ML-DFT-r2SCAN gives Li8P2Se in I41md an optical permittivity ε_opt of 5.8.

ML-DFT-r2SCAN gives a-Sb₂₀Se₃₈Te₂₇Ti₁₅ (remark: a learned potential made the glass) a low-frequency dielectric constant of 30.

ML-r2SCAN+rVV10 gives the interface between V(110) and HfC(001) (remark: this method failed a lab check) an interfacial work of separation of 3.6 J/m².

ML-r2SCAN with HSE06's shift gives a-Ti₀.₇₅B₀.₂₅OxNy (N/(N+O) = 0.49) (remark: a learned potential made the glass; this method failed a lab check) an estimated E_g (Tauc) of 3.0 eV.

ML-DFT-HSE06 predicts that a F substitutional on O in Ca₂MgO₃ in P3̄m1 (remark: further charges may be stable) has an ε(+/0) − E_v of 5.7 eV.

ML-DFT-r2SCAN gives Ge₇ReTi₃ in Cmcm a room-temperature resistivity of 90 μΩ-cm.

ML-DFT-r2SCAN gives the (110) facet of Bi₂O₂S (bismuth oxysulphide) in C2/c a γ_surf of 0.3 J/m².

ML-DFT-r2SCAN predicts that a-As₈Ge₈₅P₇ (remark: a learned potential made the glass) has a low-frequency dielectric constant of 23.

ML-r2SCAN+rVV10 with HSE06 band edges gives Co(0001) on LaAlO3(10−10) (rhombohedral perovskite structure) an E_c − E_F at the interface of 1.9 eV.

ML-DFT-r2SCAN predicts that Sb/La site exchange in La₂O₅Sb in Pc (charge: 0) has a defect formation energy E_form of a closely spaced antisite pair of 1.5 eV.

ML-DFT-r2SCAN gives a-SrO-Al₂O₃-SiO₂ (35.5 mol% SiO₂ and 18.3 mol% Al₂O₃, balance SrO) (remark: a learned potential made the glass) a formation energy per atom of -3.2 eV atom⁻¹.

ML-DFT-r2SCAN predicts that CaInPd in P6̄2m has a room-temperature resistivity of 25 μΩ-cm.

ML-DFT-HSE06 gives Be2TaSe4 in P-1 an estimated electronic band gap of 0.4 eV.

ML-r2SCAN+rVV10 gives the (100) facet of CdCl₄Mg in C2/m a γ_surf of 0.2 J/m².

ML-r2SCAN+rVV10 predicts that a-Hf₀.₈₄Sc₀.₁₆O₁.₉₂ (remark: a learned potential made the glass) has a formation energy per atom of -3.7 eV atom⁻¹.

ML-r2SCAN+U predicts that the (112̄0) facet of Ga₃In₂NO₆ in R3m (from the bulk band edges) has a VBM depth below vacuum of 6.1 eV.

ML-DD-RSH-CAM predicts that an O monovacancy in O₈TeTh₃ in Cm (remark: further charges may be stable) has an ε(0/−) − E_v of 4.2 eV.

ML-DFT-r2SCAN gives the (10-10) surface of Na5AgP2 in P63/mmc (from the bulk band edges) a VBM depth below vacuum of 2.6 eV.

ML-G0W0 with spin-orbit coupling gives Mg₅S₄Se in R3m an estimated electronic band gap of 4.7 eV.

ML-DFT-r2SCAN gives a-Si₀.₅₆Sr₀.₄₄OxNy (N/(N+O) = 0.3) (remark: a learned potential made the glass) a formation energy per atom of -2.5 eV atom⁻¹.

ML-r2SCAN+rVV10 predicts that a-HfO₂-Al₂O₃-Ta₂O₅-Sc₂O₃ (16 mol% Al₂O₃, 14.6 mol% Ta₂O₅ and 8.3 mol% Sc₂O₃, balance HfO₂) (remark: a learned potential made the glass) has a mass density (ρ) of 7.5 g cm⁻³.

ML-DFT-r2SCAN predicts that the (001) facet of Co₄Nb₃P₂Ti₃ in P4/mmm has a work function Φ of 4.3 eV.

ML-DFT-r2SCAN predicts that a-B₅₀Co₂₂Fe₂₀La₈ (remark: a learned potential made the glass) has a mass density (ρ) of 6.7 g cm⁻³.

an ML model of the study of adsorption in HSE06+D4 (starting from r2SCAN's structures) predicts that the (001) surface of TiMo2N in P4/nmm has a ΔE_ads(OH) at the HSE06-D4 level of -0.4 eV.